{"formula": "Li5Mg4Nb4Fe4CoO24", "sg": "C2/c", "case": "at 300 K", "xc": "ML-r2SCAN+U", "heat capacity weighted anharmonic linewidth percent of frequency": 2.50}
{"formula": "Sc6BiAs2Te3", "sg": "No. 12", "xc": "ML-DFT (r2SCAN)", "states at Fermi level [per eV per atom]": 0.443}
{"formula": "ordered Hf0.5Ti0.5Pd2Al", "sg": "No. 187", "xc": "ML-DFT (r2SCAN)", "elastic constant (C12) [GPa]": 140}
{"formula": "NiAl2TeO6", "sg": "C2/c", "xc": "ML-r2SCAN+U shifted to the HSE06 gap", "efficiency of an ideal solar cell 0.5 μm thick by direct absorption [%]": 0.0}
{"formula": "Ti2CdC", "sg": "No. 12", "xc": "ML-DFT (r2SCAN)", "Young's modulus [GPa]": 172}
{"formula": "SrSb2AgIn", "sg": "No. 119", "xc": "ML-DFT (r2SCAN)", "predicted band gap with spin-orbit coupling [eV]": 0.01}
{"formula": "CaVSbO6", "sg": "No. 163", "xc": "ML-DFT (r2SCAN)", "elastic constant (C33) [GPa]": 113}
{"formula": "K2Pb(OH)6", "sg": "No. 148", "xc": "ML-DFT (r2SCAN)", "predicted band gap with spin-orbit coupling [eV]": 2.84}
{"formula": "NaRa4Sb3O12", "sg": "No. 229", "xc": "ML-r2SCAN shifted to the HSE06 gap", "direct absorption at 589 nm [per μm]": 0.0}
{"formula": "CaBe4SiP2", "sg": "No. 166", "xc": "ML-DFT (r2SCAN)", "density [g/cm³]": 2.36}
{"formula": "CePt5", "sg": "P6/mmm", "xc": "ML-DFT (r2SCAN)", "resistivity times mean free path [×10⁻¹⁶ Ω m²]": 11.1}
{"formula": "Na7TbMg2CaTeO12", "sg": "No. 3", "xc": "ML-DFT (r2SCAN)", "Young's modulus [GPa]": 138}